Surrogate-model predictions for real and hypothetical materials

Formula  Space group  Functional  Elastic stiffness C44 [GPa]
monoclinic Ba₂SbP₂O₉F  C2/m, No. 12  ML-DFT (r2SCAN)  30
monoclinic SrSnTe₂  C2/c, No. 15  ML-r²SCAN+rVV10  18